{"compound": "monoclinic LiMgBeAl2PSe4", "space_group": "P21", "method": "ML-r2SCAN", "formation enthalpy [eV/atom]": -1.10}